Rough figures, taken from calculations and perturbed at random.

In approximate r2SCAN (VASP, unrelaxed, k points: 4, spin orbit: False), the electron SBH shift associated with sample 2 of the contact of amorphous Mo₀.₃₃Si₀.₆₇ on silicon with Si replaced by Sn at plane 2, site 1 (4 Si neighbours) is about -0.1 eV.
The electron SBH shift that approximate HSE06 + spin-orbit coupling assigns to S substituting for Si in the film (site 1, 2 Ti and 3 Si neighbors) of the amorphous Ti₀.₅₀Si₀.₅₀/Si contact (wide sample 3) is 0.11 eV.
If approximate r2SCAN (VASP, unrelaxed) is used for sample 1 of the contact of amorphous Ti₀.₃₃Si₀.₆₇ on silicon with Si replaced by Ga at plane 2, site 3 (4 Si neighbours), the resulting electron SBH shift is about 0.13 eV.
The short answer is that the approximate r2SCAN (VASP, unrelaxed, k points: 4) electron SBH shift for As for Ge in the film (site 5, with 5 Ti, 1 Ge and 1 Si as neighbours) at a contact of amorphous Ti0.33(Si,Ge)0.67 on Si0.5Ge0.5, sample 2 is about 0.0 eV.
For a system consisting of In substituting for Si in atomic layer 1 of the interface between amorphous Ti₀.₅₀Si₀.₅₀ and Si (site 1, coordinated by 3 Ti and 3 Si, sample 11), the approximate r2SCAN (VASP, unrelaxed, k points: 4, spin orbit: False) electron SBH shift is about 0.1 eV.
Density functional theory with approximate HSE06 + spin-orbit coupling puts the electron SBH shift for In substituting for Si in atomic layer 2 of the interface between amorphous Hf₀.₅₀Si₀.₅₀ and Si (site 1, coordinated by 1 Hf and 4 Si, sample 3) at about 0.0 eV.
For reference, the approximate r2SCAN (VASP, unrelaxed) electron SBH shift for As for Si in the film (site 8, with 9 Ti as neighbours) at a contact of amorphous Ti0.62(Si,Ge)0.38 on Si0.5Ge0.5, sample 2 is 0.13 eV.
At the approximate r2SCAN (VASP, unrelaxed) level, the electron SBH shift for the P_Si defect coordinated to 1 Ge and 3 Si at site 1 in plane 3 of Si₀.₅Ge₀.₅/a-Ti₀.₆₂(Si,Ge)0.38 junction sample 2 is -0.5 eV.
For reference, the approximate r2SCAN (VASP, relaxed) electron SBH shift for Si₀.₅Ge₀.₅ contacted by amorphous Ti₀.₅₀(Si,Ge)0.50 (sample 1) with Ga in place of Ge at site 3 of plane 4 (neighboring atoms: 2 Ge, 2 Si) is 0.93 eV.
For sample 4 of the contact of amorphous Ti₀.₃₃Si₀.₆₇ on silicon with Si replaced by B at plane 4, site 4 (4 Si neighbours), the electron SBH shift expected from approximate r2SCAN (Ansatz, unrelaxed) is 0.95 eV.
The approximate HSE06 (Ansatz, unrelaxed) result for the electron SBH shift of Si₀.₅Ge₀.₅ contacted by amorphous Ti₀.₅₀(Si,Ge)0.50 (sample 2) with P in place of Ge at site 3 of plane 4 (neighboring atoms: 1 Ge, 3 Si) is about -0.47 eV.
The approximate r2SCAN (VASP, relaxed) result for the electron SBH shift of the In-doped a-Ti₀.₅₀Si₀.₅₀/Si contact (wide-cell sample 1, dopant on Si site 1 in plane 3, with 4 Si neighbors) is 0.02 eV.
When In substituting for Si in atomic layer 2 of the interface between amorphous Hf₀.₅₀Si₀.₅₀ and Si (site 4, coordinated by 1 Hf and 4 Si, sample 4) is treated with approximate HSE06 + spin-orbit coupling, the electron SBH shift is about 0.21 eV.
Using approximate HSE06 + spin-orbit coupling, we find that the electron SBH shift for P for Si in plane 2 (site 1, with 4 Si as neighbours) at a contact of amorphous Ti0.50Si0.50 on Si, sample 14 is -0.3 eV.
